Estimated by a model fitted to DFT

When the complex formed by Li substituting for Zr and an O monovacancy in hafnium zirconate (HfZrO₄) [#7] (atomically ordered alloy) is calculated with surrogate HSE, the Eb (Fermi level in the middle of the gap, energy cost of separating the pair) is 2.2 eV.

We ran estimated HSE on the complex formed by In substituting for Zn and Sb substituting for Zn in zinc monoxide (ZnO) and found that its Eb (neutral defects, energy cost of separating the pair) is -0.39 eV.

When the complex formed by Zn substituting for Si and H in an interstitial position in zincblende SiGe [#216] (atomically ordered alloy) is calculated with surrogate HSE, the Eb (Zn_Si²⁻ + Hᵢ⁺ -> (Zn_Si–Hᵢ)⁻, energy cost of separating the pair) is 1.28 eV.

When the complex formed by Cu substituting for C and vanadium substituting for Si in 4H-carborundum is calculated with ML-predicted HSE, the Eb (Fermi level at the valence band maximum, energy cost of separating the pair) is 0.74 eV.

We ran ML-HSE on the complex formed by Br substituting for N and a native Ga interstitial in gallium mononitride (GaN) and found that its Eb (Fermi level at the valence band maximum, energy cost of separating the pair) is -2.12 eV.

We ran ML-predicted HSE on Cd on Hf's site next to Sc on Hf's site in monoclinic HfO2 [P21/c] and found that its Eb (Cd_Hf⁺ + Sc_Hf⁺ -> (Cd_Hf–Sc_Hf)²⁺, energy cost of separating the pair) is 0.49 eV.

We ran estimated HSE on the complex formed by a Be substitutional and a native Si interstitial in elemental silicon (Si) and found that its Eb (Be_Si²⁻ + Siᵢ²⁺ + h⁺ -> (Be_Si–Siᵢ)⁺, energy cost of separating the pair) is 3.23 eV.

When the complex formed by Cd substituting for Al and S substituting for O in α-aluminum(III) oxide is calculated with ML-estimated HSE, the Eb (Cd_Al⁺ + S_O²⁺ -> (Cd_Al–S_O)³⁺, energy cost of separating the pair) is 2.82 eV.

We ran ML-estimated HSE on Mn on Zr's site next to P on Si's site in ZrSiO4 [I41/amd] and found that its Eb (Mn_Zr²⁻ + P_Si⁺ -> (Mn_Zr–P_Si)⁻, energy cost of separating the pair) is 0.91 eV.

We ran ML-estimated HSE on the complex formed by F substituting for O and W substituting for Zn in indium gallium zinc oxide (InGaZnO₄) [#10] (atomically ordered alloy) and found that its Eb (Fermi level at the valence band maximum, energy cost of separating the pair) is -1.35 eV.

We ran ML-HSE on the complex formed by Cd substituting for Si and Li substituting for Si in alpha-quartz silicon(IV) oxide [#154] and found that its Eb (Cd_Si²⁻ + Li_Si²⁻ -> (Cd_Si–Li_Si)⁴⁻, energy cost of separating the pair) is -1.57 eV.

We ran ML-predicted HSE on the complex formed by Se substituting for As and Cu in an interstitial position in gallium monoarsenide (GaAs) and found that its Eb (Se_As⁺ + Cuᵢ⁻ -> (Se_As–Cuᵢ)⁰, energy cost of separating the pair) is 0.58 eV.